These notes report only estimates from a machine-learned model of what the named methods would give, not calculations or measurements. Some random noise has been added.

In this work, the pairing energy (isolated neutral defects minus neutral pair, positive if bound) for CaF2 (Fm-3m) containing an interstitial vanadium atom and an interstitial Ag atom as nearest neighbours at the surrogate HSE06 level is -0.85 eV.
Within the surrogate HSE06 approximation, the pair stabilization energy (energy saved by combining two neutral defects into a neutral complex) for the N interstitial and the Hf_Zr substitutional defect side by side in monoclinic ZrO2 takes the value about 0.6 eV.
With surrogate HSE06, the defect-defect binding energy for the Ga-on-Ge substitution and the Hf_i defect on neighbouring sites in Ge (remark: all defects neutral) is 1.4 eV.
What does surrogate r2SCAN+rVV10 give for the relaxed separation energy per unit area of MoSi2(001) (molybdenum disilicide structure) covered first with 6.5e14 atoms/cm² of O and then with Ag(001) (remark: this method has passed no lab check, and failed one on pairs that react)? 1.4 J/m².
For reference, the surrogate HSE06 interstitial-to-cluster binding energy for the Nb_i defect trapped by a single Sb4V defect in germanium (remark: all defects neutral) is about 1.3 eV.
For a film of Pt(001) on rock salt-type LiCl(001) with an amount of B equivalent to 1/4 ML at the interface (remark: not checked against measurements), the film-substrate work of separation (including relaxation, with the impurity remaining on the surface where it is more stable) at the surrogate r2SCAN level of theory is 0.2 J/m².
The pairing energy (isolated neutral defects minus neutral pair, positive if bound) that surrogate HSE06 assigns to the nearest-neighbour configuration of S at a site normally held by O and the Fe interstitial in HfO2 (Pca21) is about 0.53 eV.
The surrogate r2SCAN value of the work of separation (relaxed, with the impurity staying on whichever surface gives the lower energy) for MoB2(10-14) (rhombohedral MoB2 structure) coated with Au(001), with O at 0.44 monolayer coverage at the boundary (remark: not checked against measurements) is 0.7 J/m2.
The surrogate HSE06 number for the binding energy (separated minus paired, all defects neutral) of the nearest-neighbour pair of a single Zn interstitial and Ni at an interstitial site in In0.5Ga0.5As, with In and Ga in alternate (001) planes (the real alloy is mostly random) is about 0.7 eV.
At the surrogate HSE06 level, the total vacancy-dopant binding energy for a vacancy whose nearest neighbours include two Al and two S in Si (Fd-3m) (remark: all defects neutral) is about 7.3 eV.
What does surrogate HSE06 give for the binding energy (cost of moving the two defects far apart, all species neutral) of the nearest-neighbour pair of an extra Au atom between lattice sites and a single Ti atom replacing In in bixbyite In2O3? 0.79 eV.
Question: For Pd at an interstitial site and Nb at a site normally held by Si on neighbouring sites in Si (Fd-3m), what is the binding energy (cost of moving the two defects far apart, all species neutral) in surrogate HSE06? Answer: 1.63 eV.
